At the ML-r2SCAN+rVV10 level, amorphous Ti79Te21 oxide (remark: a learned potential made the glass) shows a Young's modulus of 93 GPa.
According to ML-r2SCAN+rVV10, Sc2O3–Al2O3–SiO2 glass (64.3 mol% Sc2O3, 14.3 mol% Al2O3, 21.4 mol% SiO2) (remark: a learned potential made the glass) has a Young's modulus of 129 GPa.
According to ML-r2SCAN meta-GGA, non-crystalline Co78Hf18B4 (at.%) (remark: a learned potential made the glass; the modulus is about 15% above a fully relaxed glass's) has a Young's modulus of 146 GPa.
According to ML-r2SCAN+rVV10, amorphous Mg44Ir31Si25 oxide (remark: a learned potential made the glass) has a Young's modulus of 100 GPa.
At the ML-r2SCAN+rVV10 level, amorphous B55Si45 oxynitride with 24% N (remark: a learned potential made the glass) shows a Young's modulus of 63 GPa.
At the ML-r2SCAN meta-GGA level, non-crystalline Fe46Ga34P20 (at.%) (remark: a learned potential made the glass; the modulus is about 15% above a fully relaxed glass's) shows a Young's modulus of 119 GPa.
At the ML-r2SCAN+rVV10 level, La2O3–CaO–Ta2O5 glass (34.4 mol% La2O3, 47.3 mol% CaO, 18.3 mol% Ta2O5) (remark: a learned potential made the glass) shows a Young's modulus of 80 GPa.
At the ML-r2SCAN+rVV10 level, amorphous Si45Ti28Hf27 oxide (remark: a learned potential made the glass) shows a Young's modulus of 87 GPa.
At the ML-r2SCAN+rVV10 level, amorphous Zr59Nb41 oxide (remark: a learned potential made the glass) shows a Young's modulus of 111 GPa.
At the ML-r2SCAN meta-GGA level, non-crystalline Ni89Zr11 (at.%) (remark: a learned potential made the glass; the modulus is about 15% above a fully relaxed glass's) shows a Young's modulus of 126 GPa.
At the ML-r2SCAN+rVV10 level, Y2O3–La2O3–SiO2–Al2O3 glass (28.1 mol% Y2O3, 20.7 mol% La2O3, 34.7 mol% SiO2, 16.5 mol% Al2O3) (remark: a learned potential made the glass) shows a Young's modulus of 95 GPa.
At the ML-r2SCAN+rVV10 level, amorphous Zn50In28Ga22 oxide (remark: a learned potential made the glass) shows a Young's modulus of 99 GPa.
According to ML-r2SCAN+rVV10, Ti35B53P12 glass (at.%, ρ = 2.292 g/cm³) (remark: a learned potential made the glass) has a Young's modulus of 245 GPa.
According to ML-r2SCAN+rVV10, In2O3-ZnO-Ga2O3 glass (molar ratio 64.7:27.6:7.8) (remark: a learned potential made the glass) has a Young's modulus of 108 GPa.
At the ML-r2SCAN+rVV10 level, amorphous Fe41Y31Hf28 oxide (remark: a learned potential made the glass) shows a Young's modulus of 117 GPa.
According to ML-r2SCAN+rVV10, ZnO–Ga2O3–MgO glass (43.4 mol% ZnO, 20.5 mol% Ga2O3, 36.1 mol% MgO) (remark: a learned potential made the glass) has a Young's modulus of 103 GPa.
At the ML-r2SCAN+rVV10 level, amorphous Hf93Nb7 oxide (remark: a learned potential made the glass) shows a Young's modulus of 147 GPa.
At the ML-r2SCAN+rVV10 level, amorphous Ge28As15Sb22Te35 (remark: a learned potential made the glass) shows a Young's modulus of 29.0 GPa.
At the ML-r2SCAN+rVV10 level, amorphous Zn79Zr14In7 oxide (remark: a learned potential made the glass) shows a Young's modulus of 98 GPa.
According to ML-r2SCAN+rVV10, amorphous Ge20Se45Te35 (remark: a learned potential made the glass) has a Young's modulus of 16.1 GPa.
At the ML-r2SCAN+rVV10 level, amorphous Hf53Y36Al6Mo5 oxide (remark: a learned potential made the glass) shows a Young's modulus of 130 GPa.
According to ML-r2SCAN+rVV10, amorphous Zn79Ag21 oxide (remark: a learned potential made the glass) has a Young's modulus of 78 GPa.
At the ML-r2SCAN+rVV10 level, amorphous Al54Hf30Y16 oxide (remark: a learned potential made the glass) shows a Young's modulus of 143 GPa.
According to ML-r2SCAN+rVV10, Ge9Si84As7 glass (at.%) (remark: a learned potential made the glass) has a Young's modulus of 94 GPa.